In place of calculations or measurements, all entries below give a machine-learned model's estimate of what the named method would yield. Some random noise has been added.

With exchange and correlation described by ML-estimated HSE06 hybrid DFT, the Eb for neutral defects (energy cost of separating the pair) for a complex of F at the O position and Cr at an interstitial site in ceria (cerium(IV) oxide) (Fm-3m) is 0.56 eV.
We report the ML-estimated HSE06 hybrid DFT binding energy (neutral pair from neutral constituents, positive means attraction) for the Cd–Zn complex (Cd_{Si}–Znᵢ) in alpha-quartz SiO₂ (No. 154) as 7.3 eV.
As for the Au_i–Co_Zn complex in zinc selenide (ZnSe), the binding energy (energy released on pairing) for neutral pair from neutral constituents with ML-estimated HSE06 hybrid DFT comes out at 2.4 eV.
The value we adopt for the ML-estimated HSE06 hybrid DFT binding energy of the complex (> 0 is attractive) for neutral pair from neutral constituents of the Na_i-Ag_i complex in θ-aluminum oxide (C2/m, #12) is about 0.6 eV.
For a H interstitial defect paired with a vacant Ti site (H_i–Va_Ti) in tetragonal SrTiO3, the binding energy (> 0 is attractive) for neutral pair from neutral constituents at the ML-estimated HSE06 hybrid DFT level of theory is 4.33 eV.
For the defect-pair binding energy (all species neutral, positive for attraction) of the Mo_W substitutional defect paired with a vacant W site at nearest-neighbour distance in monolayer WS2, ML-estimated HSE06 hybrid DFT yields 0.34 eV.
The ML-estimated HSE06 hybrid DFT number for the E_bind for neutral pair from neutral constituents (isolated defects minus complex) of Ta on Al's site next to interstitial O in theta-Al2O3 (C2/m) is about 5.9 eV.
The value we adopt for the ML-estimated HSE06 hybrid DFT binding energy Eb (positive = bound) for neutral pair from neutral constituents of a defect pair of a cadmium-on-lanthanum substitution and a hydrogen-on-oxygen substitution (CdLa–HO) in hexagonal lanthanum oxide is 1.3 eV.
Method: ML-estimated HSE06 hybrid DFT; property: binding energy (positive if they attract) (between neutral defects); structure: the Ru-Mo pair (Ruᵢ–Moᵢ) in m-HfO₂; value: 1.1 eV.
For the B_i–Cl_N center in boron nitride (F-43m, cubic), the ML-estimated HSE06 hybrid DFT binding energy (positive if they attract) (between neutral defects) is 0.1 eV.
